Task: estimate the ML-r2SCAN+rVV10 result for Zn2BiSbTe2(110) [Cc].
Answer: γ_surf 0.44 J/m^2

Task: estimate the ML-r2SCAN result for Y11Si10(107) [I4/mmm].
Answer: γ_surf 1.27 J/m^2

Q: What does ML-r2SCAN give for Zr2WN4(311) [Fd-3m]?
A: The γ_surf is 1.46 J/m^2.

Task: estimate the ML-r2SCAN result for Y5Ge2B8(210) [P4/mbm].
Answer: γ_surf 1.65 J/m^2

Task: estimate the ML-r2SCAN result for AlHF2(010) [C2/c].
Answer: γ_surf 0.65 J/m^2

Q: What does ML-r2SCAN give for ScZr2Al6(21-31) [P6/mmm]?
A: The γ_surf is 1.61 J/m^2.

Task: estimate the ML-r2SCAN result for SmTiO3Cl(100) [C2/m].
Answer: γ_surf 0.40 J/m^2

Q: What does ML-r2SCAN+rVV10 give for AlZn(11-20) [R-3m]?
A: The γ_surf is 1.03 J/m^2.